Li₂MgAg₄Te₅Ru (P2₁, #4) was studied in ML-r²SCAN, where its bulk modulus B equals 45.2 GPa. Within ML-HSE06, the Ca₂Ti₃O₈(100) surface (C2/m, #12) (from the bulk band edges) is found to have a valence band maximum below the vacuum level of 4.44 eV. crystalline MoN on amorphous HfO2 was studied in ML-r²SCAN (remark: a learned potential made the glass), where its unrelaxed interfacial separation energy per unit area equals 2.33 J/m². Within ML-r²SCAN, a V_Ge⁰ center in LaMgGe (I4/mmm, #139) (Ge-rich) is found to have an energy of formation of 2.79 eV. Within ML-r²SCAN, a single ruthenium impurity atom in 3C-Ag is found to have an impurity solution energy relative to its pure element of 2.03 eV. Ge₅H₅ClN₂ (P2₁/c, #14) was studied in ML-r²SCAN+rVV10, where its mh* equals 1.21 m_0. LuMgPb (I4/mmm, #139) was studied in ML-r²SCAN, where its predicted bandgap equals 0.00 eV. PbAlIO₆ (R3̄, #148) was studied in ML-r²SCAN+rVV10, where its electron effective mass m* equals 0.77 m_0. Within ML-r²SCAN, the Cs₂LiScAs₂(010) surface (Ibam, #72) is found to have a valence band maximum below the vacuum level of 1.52 eV. Within ML-r²SCAN+rVV10, RuAl(110)/VB(101) (remark: this method failed a lab check) is found to have a work of separation W_sep of 4.45 J/m². Within ML-HSE06, amorphous Si44Al32Y24 oxynitride with 20% N (remark: a learned potential made the glass) is found to have a predicted Eg (with band tails) of 4.62 eV. Within an ML model of a dielectric-dependent hybrid + spin-orbit coupling, Ca0.5Pb0.5HfO3/Ba0.5Pb0.5SnO3 on Ca0.5Pb0.5HfO3(001) (remark: this method failed a lab check) is found to have a valence band offset Ev(Ca₀.₅Pb₀.₅HfO₃) − Ev(Ba₀.₅Pb₀.₅SnO₃) of 1.08 eV. YSc₄FeGeC₃ (C2, #5) was studied in ML-r²SCAN, where its modulus of elasticity in shear equals 67 GPa. Rh(111)/B-terminated VB₂(0001) was studied in ML-r²SCAN+rVV10 (remark: this method failed a lab check), where its work of separation W_sep equals 4.71 J/m². LiB₂H₇ (P4₁22, #91) was studied in ML-r²SCAN, where its enthalpy of formation equals -0.25 eV/atom. Within ML-r²SCAN+rVV10 with HSE06 band edges, the NaInSe₂(101̄4) [R3̄m]/BN(0001) [P6₃/mmc] heterojunction is found to have a valence band offset Ev(NaInSe₂) − Ev(BN) of 1.22 eV. amorphous Ba55B37K8 oxide was studied in ML-r²SCAN+rVV10 (remark: a learned potential made the glass), where its tensile modulus equals 39.5 GPa. In3RePd2W3 (P-1) was studied in ML-r²SCAN, where its modulus of elasticity in shear equals 58 GPa. Within ML-HSE06, a Nᵢ center in Ga₃AlN₄ (Cm, #8) (remark: further charges may be stable) is found to have a donor level (+1/0) above Ev of 2.02 eV. C₇H₇NO (P1, #1) was studied in ML-HSE06, where its optical dielectric constant equals 2.84. LaRh₂GaSi (P4/nmm, #129) was studied in ML-r²SCAN, where its modulus of elasticity in shear equals 42.8 GPa. Within ML-r²SCAN, Hf6Zr2Sc9Au3N2 (P4mm) is found to have a bulk modulus B of 106 GPa. Within ML-r²SCAN, the Sr₂Ca₂Pt₃(101̄7) surface (R3̄m, #166) is found to have a surface formation energy of 0.64 J/m². Within ML-r²SCAN, CrNb₂Te₄ (C2/m, #12) is found to have a predicted bandgap of 0.00 eV. Within ML-r²SCAN, Sr6RhAu2 (P21/c) is found to have a plasma frequency of 1.93 eV. A V_Nb⁰ center in BaTh₂GeNb₂O₁₂ (C2/c, #15) (Nb-rich) was studied in ML-r²SCAN, where its energy of formation equals 14.31 eV. Within ML-r²SCAN, CaTi₆Sn₄ (R3̄m, #166) is found to have a plasma frequency of 1.98 eV. A Be_Ga center in CdGa₄As₄S (R3m, #160) was studied in ML-HSE06 (remark: further charges may be stable), where its donor level (+1/0) above Ev equals 0.01 eV. an YIr₂(100) [Fd3̄m]/Xe(111) [Fm3̄m] stack was studied in ML-r²SCAN+rVV10 with HSE06 band edges (remark: this method failed a lab check), where its n-type barrier height equals 2.19 eV. Within ML-r²SCAN, InP(110) with a Hf₂Pd overlayer is found to have an interfacial energy γ of -0.19 J/m². a-Al0.38K0.27P0.2Si0.15O1.51 was studied in ML-r²SCAN with HSE06's shift (remark: a learned potential made the glass; this method failed a lab check), where its predicted Tauc-plot optical bandgap equals 6.25 eV. Within ML-r²SCAN, La₂Ni₃Ru (Cm, #8) is found to have a plasma frequency of 2.41 eV.